Surrogate-model predictions

Within ML-predicted HSE06, a complex of a vacant O site and interstitial N in ferroelectric orthorhombic HfO2 (remark: shallow levels aren't counted) is found to have a thermodynamic -1/-3 level above the valence band of 5.54 eV.